cubic ZnLiSb; ML-r2SCAN+rVV10; vibrational free energy at 200 K 8.0 meV per atom
Zn2I3Br (C2/m, no. 12); ML-r2SCAN+rVV10; vibrational free energy at 200 K -25.2 meV per atom
PbBiO5P (P-1, no. 2); ML-r2SCAN; vibrational free energy at 200 K 52.1 meV per atom
SnSr5S6 (C2/m, no. 12); ML-r2SCAN+rVV10; vibrational free energy at 200 K 2.7 meV per atom
Al2Ba3As4 (C2/c, no. 15); ML-r2SCAN; vibrational free energy at 200 K -2.9 meV per atom
Mo6Ti6Hf3Li4C3 (P4mm, no. 99); ML-r2SCAN; vibrational free energy at 200 K 35.8 meV per atom
Dion–Jacobson Nb2BiRbO7; ML-r2SCAN; vibrational free energy at 200 K 43.9 meV per atom
Cd3Mg3GeSb13P (P2/c, no. 13); ML-r2SCAN; vibrational free energy at 200 K -12.1 meV per atom
HfMg6O8 (Fm-3m, no. 225); ML-r2SCAN; vibrational free energy at 200 K 62.4 meV per atom
MnLa2BaTe5 (I4/mcm, no. 140); ML-r2SCAN+rVV10; vibrational free energy at 200 K -24.7 meV per atom
ZnCaBaSb2 (Cmc21, no. 36); ML-r2SCAN+rVV10; vibrational free energy at 200 K -13.1 meV per atom
CoLaTeO6 (P312); ML-r2SCAN+U; vibrational free energy at 200 K 63.6 meV per atom